Machine-learned estimates follow: all values approximate what the named method would give, and none is a calculation or measurement. Some random noise has been added.

When a single W interstitial bound to a single C2V defect in diamond-cubic Ge (remark: all defects neutral) is treated with estimated HSE, the interstitial-to-cluster binding energy is 5.2 eV.
The short answer is that the estimated HSE interstitial trapping energy (energy before capture minus energy after, neutral charge states throughout) for Fe at an interstitial site trapped by the SbV cluster in α-Ge is about 3.4 eV.
Next is a Ni_Sc-Sb_O pair in cubic Sc2O3, where estimated HSE puts the E_bind for neutral pair from neutral constituents (> 0 is attractive) at 3.10 eV.
Checked the estimated r²SCAN interface segregation energy for one N atom in an interstitial position in the interfacial region of Pt3Si/Ge(100) (remark: an idealized interface) and got about -1.73 eV.
If you need the interstitial trapping energy for a single Bi4V defect in diamond-cubic germanium (Fd-3m) after capturing O at an interstitial site (remark: all defects neutral), estimated HSE gives about 0.47 eV.
In this work, the film-substrate work of separation (including relaxation, with the impurity remaining on the surface where it is more stable) for the interface between Pd(111) and ZrO2(001) (tetragonal zirconia type) containing a sheet density of 7.7e14 B atoms per cm² (remark: not checked against measurements) at the estimated r²SCAN level is 1.4 J m-2.
For reference, the estimated r²SCAN dopant segregation energy (positive if the dopant prefers the semiconductor interior to every interface site) for an interstitial Fe atom located at the Si(100)/amorphous HfSiO4 boundary (remark: an idealized interface; a learned potential made the glass) is -0.1 eV.
With the estimated HSE functional, the complex binding energy for neutral pair from neutral constituents (energy released on pairing) for the Sc(i)–Bi(As) complex in cubic boron arsenide (#216) works out to 0.42 eV.
For the binding energy Eb for neutral pair from neutral constituents (isolated defects minus complex) for B on Ge's site next to interstitial Cr in zinc-blende SiGe (F-43m, an ordered alloy), the estimated HSE value is 1.0 eV.
